Output of a DFT surrogate for real and hypothetical materials (not calculations)

Q: What does ML-DFT-r2SCAN give for RbLiBeO₂ (C2/m, no. 12)?
A: The hole effective mass m_p* is 5.0 m_0.

Q: What does ML-r2SCAN+rVV10 give for CaZnCl₄ (I4₁/amd, no. 141)?
A: The hole effective mass m_p* is 2.46 m_0.

Q: What does ML-DFT-r2SCAN give for SbO(PO₄) (Fddd, no. 70)?
A: The hole effective mass m_p* is 4.5 m_0.

Task: estimate the ML-r2SCAN+U result for Y₂Sc₂Mn₃AlO₁₁ (Cm, no. 8).
Answer: hole effective mass m_p* 4.7 m_0

Task: estimate the ML-DFT-r2SCAN result for ordered Cs₀.₅Na₀.₅Ba₂Ta₃O₁₀ (P4mm, no. 99).
Answer: hole effective mass m_p* 2.76 m_0

Task: estimate the ML-r2SCAN, without spin-orbit coupling, averaged at 300 K, over all directions result for Y₂Ti₂HRhO₉ (R3, no. 146).
Answer: direction-averaged hole mass 6.6 m_0

Q: What does ML-DFT-r2SCAN give for CuGaAl₂O₅ (P-1, no. 2)?
A: The hole effective mass m_p* is 4.4 m_0.

Task: estimate the ML-r2SCAN+U result for BaGe₂F₇ (P2/m, no. 10).
Answer: hole effective mass m_p* 3.9 m_0

Task: estimate the ML-r2SCAN+U result for CsMgTiF₆ (Imma, no. 74).
Answer: hole effective mass m_p* 34 m_0

Q: What does ML-r2SCAN+U+rVV10 give for RbK₂CeBr₆ (P4/n, no. 85)?
A: The hole effective mass m_p* is 43 m_0.

Q: What does ML-r2SCAN+U+rVV10 give for RbMnGeCl5 (C2/c)?
A: The hole effective mass m_p* is 1.39 m_0.

Task: estimate the ML-r2SCAN+rVV10 result for Te3SNO11 (P-1).
Answer: hole effective mass m_p* 3.6 m_0